Rough figures, taken from calculations and perturbed at random

Q: What does approximate HSE06 hybrid DFT give for O on N's site next to a vacancy of B in h-BN (P63/mmc)?
A: The transition level below conduction band (0/-1) is 3.39 eV.